Estimated by a model fitted to DFT

## SnO2 [P4_2/mnm, #136], migration of the Pd interstitial, rutile, 1+ charge state
estimated r²SCAN results
migration barrier: 0.29 eV

## wurtzite ZnO [P63mc], interstitial C next to interstitial Zn
surrogate HSE06 results
association energy for Fermi energy at mid-gap (positive = bound): 0.22 eV